Calculated results with some random noise added

Task: estimate the approximate HSE06 result for N on O's site next to interstitial Cu in alpha-Al2O3 (R-3c) (remark: the host may rearrange around N_O–Cu_i(-2); the host may rearrange around Cu_i(-1)).
Answer: binding energy (positive if they attract) (N_O(-1) + Cu_i(-1) → N_O–Cu_i(-2)) 0.74 eV

Task: estimate the approximate HSE06 result for a complex of a substitutional Sn impurity and the Ni interstitial in c-Si (remark: Sn_Si–Ni_i(0) is lower with its parts further apart).
Answer: binding energy (positive if they attract) (between neutral defects) 0.07 eV

Task: estimate the approximate HSE06 result for a sulfur divacancy in zinc-blende ZnS (F-43m, cubic).
Answer: binding energy (positive if they attract) (v_S(+2) + v_S(+2) → v_S–v_S(+4)) -1.15 eV

Q: What does approximate HSE06 give for a complex of a Be dopant on a Ga site and a Zn dopant on a Ga site in CuAu-I ordered In<sub>0.5</sub>Ga<sub>0.5</sub>As (an ordered alloy)?
A: The binding energy (positive if they attract) (Fermi level at the conduction band's bottom) is -0.55 eV.

Q: What does approximate HSE06 give for a complex of a Hf dopant on a Zr site and a Ti dopant on a Zr site in m-ZrO<sub>2</sub>?
A: The binding energy (positive if they attract) (between neutral defects) is -0.25 eV.

Q: What does approximate HSE06 give for a complex of a Lu dopant on a Hf site and a S dopant on an O site in monoclinic HfO<sub>2</sub> (P2<sub>1</sub>/c, monoclinic) (remark: Lu_Hf–S_O(+7) may not be converged; S_O(+8) may not be converged; a level of Lu_Hf–S_O may be missing)?
A: The binding energy (positive if they attract) (Fermi level at the host's own trapped hole's level) is 1.19 eV.

Q: What does approximate HSE06 give for a complex of a Si dopant on an Y site and a native O interstitial in cubic Y<sub>2</sub>O<sub>3</sub>?
A: The binding energy (positive if they attract) (Si_Y(+1) + O_i(0) → Si_Y–O_i(+1)) is 0.63 eV.

Task: estimate the approximate HSE06 result for Sc on Hf's site next to Y on Zr's site in HfZrO4 (Pc) (an ordered alloy).
Answer: binding energy (positive if they attract) (Fermi level at the conduction band's bottom) -0.46 eV

Task: estimate the approximate HSE06 result for a complex of a Li dopant on a Zn site and a Se monovacancy in zinc-blende ZnSe.
Answer: binding energy (positive if they attract) (Fermi level at mid-gap) 1.02 eV

Task: estimate the approximate HSE06 result for C on Ga's site next to F on N's site in wurtzite GaN (P63mc).
Answer: binding energy (positive if they attract) (Fermi level at the valence band's top) 1.14 eV

Task: estimate the approximate HSE06 result for Si on Ge's site next to Y on Ge's site in α-quartz GeO2 (P3121) (remark: Si_Ge–Y_Ge can rearrange into a lower defect; Y_Ge can rearrange into a lower defect).
Answer: binding energy (positive if they attract) (between neutral defects) 0.18 eV

Q: What does approximate HSE06 give for N on O's site next to Ti on Hf's site in HfSiO4 (I41/amd) (remark: N_O–Ti_Hf(+4) may not be converged; the host may rearrange around N_O–Ti_Hf(+4))?
A: The binding energy (positive if they attract) (N_O(+4) + Ti_Hf(0) → N_O–Ti_Hf(+4)) is 1.66 eV.

Task: estimate the approximate HSE06 result for a complex of a substitutional Ga impurity and a substitutional P impurity in diamond-cubic Ge (Fd-3m, cubic).
Answer: binding energy (positive if they attract) (Ga_Ge(-1) + P_Ge(+1) → Ga_Ge–P_Ge(0)) 1.26 eV

Task: estimate the approximate HSE06 result for a complex of a Na dopant on a Zn site and an O monovacancy in wurtzite ZnO (remark: a level of Na_Zn may be missing).
Answer: binding energy (positive if they attract) (Fermi level at mid-gap) 1.5 eV

Q: What does approximate HSE06 give for As on C's site next to P on C's site in C (Fd-3m) (remark: As_C–P_C(-2) has rearranged away from the named sites; the host may rearrange around As_C–P_C(-2))?
A: The binding energy (positive if they attract) (As_C(0) + P_C(0) + 2 e⁻ → As_C–P_C(-2)) is 3.3 eV.

Q: What does approximate HSE06 give for a complex of a C dopant on a N site and a C dopant on a N site in Si<sub>2</sub>N<sub>2</sub>O (Cmc2<sub>1</sub>, orthorhombic)?
A: The binding energy (positive if they attract) (C_N(-1) + C_N(0) → C_N–C_N(-1)) is 0.37 eV.

Q: What does approximate HSE06 give for a complex of a Mg dopant on a Ti site and the H interstitial in rutile TiO<sub>2</sub> (P4<sub>2</sub>/mnm, tetragonal) (remark: sensitive to the host's soft mode)?
A: The binding energy (positive if they attract) (between neutral defects) is 2.3 eV.

Q: What does approximate HSE06 give for a complex of a Be dopant on a Si site and a P dopant on a C site in 4H-SiC?
A: The binding energy (positive if they attract) (Fermi level at the conduction band's bottom) is 1.72 eV.

Q: What does approximate HSE06 give for C on S's site next to F on S's site in 2H-MoS2 (P63/mmc)?
A: The binding energy (positive if they attract) (between neutral defects) is 0.57 eV.

Q: What does approximate HSE06 give for a complex of an In dopant on a Ga site and the Li interstitial in monoclinic Ga<sub>2</sub>O<sub>3</sub>?
A: The binding energy (positive if they attract) (Fermi level at the conduction band's bottom) is 0.02 eV.

Q: What does approximate HSE06 give for Be on B's site next to C on N's site in h-BN (P63/mmc)?
A: The binding energy (positive if they attract) (Be_B(0) + C_N(0) → Be_B–C_N(0)) is 0.19 eV.

Task: estimate the approximate HSE06 result for a complex of an O dopant on a F site and a F monovacancy in fluorite CaF<sub>2</sub>.
Answer: binding energy (positive if they attract) (O_F(0) + v_F(+1) → O_F–v_F(+1)) 0.13 eV

Q: What does approximate HSE06 give for a complex of a N dopant on an As site and a Zn dopant on a Ga site in zinc-blende GaAs (F-43m, cubic)?
A: The binding energy (positive if they attract) (N_As(0) + Zn_Ga(-1) → N_As–Zn_Ga(-1)) is 0.41 eV.

Task: estimate the approximate HSE06 result for a complex of an As dopant on a Si site and a B dopant on a Si site in α-quartz SiO<sub>2</sub> (P3<sub>2</sub>21, trigonal) (remark: the host may rearrange around As_Si–B_Si(-2)).
Answer: binding energy (positive if they attract) (As_Si(-1) + B_Si(-1) → As_Si–B_Si(-2)) -0.39 eV

Q: What does approximate HSE06 give for a complex of a Li dopant on a Zn site and the F interstitial in InGaZnO<sub>4</sub> (P2/m, monoclinic) (an ordered alloy) (remark: Li_Zn–F_i(0) can rearrange into a lower defect; Li_Zn–F_i can rearrange into a lower defect; F_i can rearrange into a lower defect)?
A: The binding energy (positive if they attract) (Li_Zn(0) + F_i(0) → Li_Zn–F_i(0)) is 1.05 eV.

Task: estimate the approximate HSE06 result for a complex of a Ge dopant on an Al site and a Zr dopant on an Al site in w-AlN.
Answer: binding energy (positive if they attract) (between neutral defects) 1.29 eV